According to ML-r2SCAN, SiO₂/HfO₂ (amorphous, oxide dipole layer with Mo/Li = 50/50) (remark: a learned potential made the glass; this method failed a lab check; the HfO2 is largely crystalline) has a threshold shift of -0.752 V.